README: all listed values are machine-learned estimates of what the stated method would give and should not be cited as calculations or measurements. Some random noise has been added.

We report the surrogate HSE06 association energy for neutral defects (isolated defects minus complex) for Cd on Si's site next to interstitial Al in diamond cubic Si (Fd-3m) as about 2.5 eV.
With surrogate HSE06, the stepwise interstitial binding energy for an extra molybdenum atom between lattice sites added to a vacancy whose nearest neighbours include three B in diamond cubic Si (remark: all defects neutral) is 3.6 eV.
Going by surrogate r2SCAN, the separation energy per unit area (after relaxation, impurity kept on the side that minimizes the energy) for the W(110)/YAlO3(010) (orthorhombic perovskite structure) boundary decorated with 3.6e14 nitrogen atoms per square centimetre (remark: not checked against measurements) should be 1.8 J/m^2.
Next is Ni(001) on ZrO2(101) (tetragonal zirconia structure) with hydrogen at 1/2 monolayer coverage between them (remark: not checked against measurements), where surrogate r2SCAN puts the relaxed separation work at 0.8 J/m^2.
As for the interface between Cd(0001) and B-ended Ta2B(001) (CuAl2 structure) containing an amount of nitrogen equivalent to 3/4 ML (remark: this method has passed no lab check, and failed one on pairs that react), the relaxed work of separation with surrogate r2SCAN+rVV10 comes out at about 0.9 J/m^2.
With surrogate r2SCAN, the energy of segregation (dopant at the optimal interface site minus dopant in the semiconductor) for substitutional arsenic in the interfacial region of Sc5Si3/Si(111) (remark: an idealized interface) is about -1.7 eV.
Q: What is the surrogate HSE06 total binding energy (fully separated minus clustered, neutral charge states throughout) for a vacancy with one S and three Si on neighbouring lattice sites in diamond-cubic Ge (Fd-3m, cubic)? A: about 1.8 eV.
Within the surrogate r2SCAN approximation, the energy of segregation (dopant at the optimal interface site minus dopant in the semiconductor) for one palladium atom in an interstitial position at the interface that Si(110) forms with IrSi (remark: an idealized interface) takes the value -1.8 eV.
Estimated complex binding energy (neutral pair from neutral constituents, positive = bound) for the Na–In complex (Na$_\text{i}$–In$_\text{Hf}$) in HfO$_{2}$ (hafnium dioxide) (No. 29) (surrogate HSE06): about 5.3 eV.
Density functional theory with surrogate HSE06 puts the E_bind for neutral pair from neutral constituents (energy released on pairing) for Mo on In's site next to interstitial Fe in CuAu-I ordered InGaAs2 (P-4m2, an ordered alloy) at about 1.48 eV.
